Rough figures, taken from calculations and perturbed at random

## baddeleyite-type HfO2, Y substitutional on Hf neighboring a Nb substitutional on Hf
approximate DFT-HSE06 results
(1−/2−) charge transition level above the VBM: 5.22 eV